NbN (110)–V (110) interface
functional: ML-r2SCAN+rVV10
remark: this method failed a lab check
work of separation: 4.79 J/m²

MgF$_{2}$ (110)–CuZn (110) interface
functional: ML-r2SCAN+rVV10
remark: this method failed a lab check
work of separation: 0.48 J/m²

Y$_{2}$O$_{3}$ (110)–Ag (111) interface
functional: ML-r2SCAN+rVV10
remark: this method failed a lab check
work of separation: 0.88 J/m²

Ta$_{2}$Si (101)–Ca (001) interface
functional: ML-r2SCAN+rVV10
remark: this method failed a lab check
work of separation: 2.06 J/m²